Within ML-r²SCAN, the interface between RhIn and beryllium telluride (001) is found to have a specific interface energy γ_i of 0.79 J/m^2.

the interface between palladium hydride and zinc telluride (001) was studied in ML-r²SCAN, where its specific interface energy γ_i equals 0.23 J/m^2.

Within ML-r²SCAN, the interface between palladium monosilicide and Ga₂AsSb(110) is found to have a specific interface energy γ_i of 0.50 J/m^2.

Within ML-r²SCAN, Re2P on N-terminated diamond(111) is found to have a specific interface energy γ_i of 4.88 J/m^2.

the interface between Lu₃Si₅ and Cd₂SeTe(001) was studied in ML-r²SCAN, where its specific interface energy γ_i equals -0.30 J/m^2.

Within ML-r²SCAN, the interface between TiOs and AlGaN₂(0001) is found to have a specific interface energy γ_i of 1.95 J/m^2.

MnCoSi on 4H-SiC(0001) was studied in ML-r²SCAN, where its specific interface energy γ_i equals 3.34 J/m^2.

Within ML-r²SCAN, the interface between europium and germanium(111) is found to have a specific interface energy γ_i of -2.12 J/m^2.

the interface between Mg₂Er and zinc selenide (001) was studied in ML-r²SCAN, where its specific interface energy γ_i equals -1.47 J/m^2.

the interface between BeCu and indium phosphide (100) was studied in ML-r²SCAN, where its specific interface energy γ_i equals 1.07 J/m^2.

the interface between HfPd₃ and Ga₂AsP(110) was studied in ML-r²SCAN, where its specific interface energy γ_i equals 1.13 J/m^2.

Within ML-r²SCAN, the interface between hafnium diboride and AlGaN₂(000-1) is found to have a specific interface energy γ_i of 0.10 J/m^2.

IrGa on 6H-SiC(000-1) was studied in ML-r²SCAN, where its specific interface energy γ_i equals 0.99 J/m^2.

Within ML-r²SCAN, the interface between ruthenium diboride and zinc telluride (110) is found to have a specific interface energy γ_i of 1.55 J/m^2.

Within ML-r²SCAN, the interface between dititanium nitride and cadmium selenide (10-10) is found to have a specific interface energy γ_i of 0.40 J/m^2.

Within ML-r²SCAN, the interface between RuSb and SiGe(110) is found to have a specific interface energy γ_i of 0.11 J/m^2.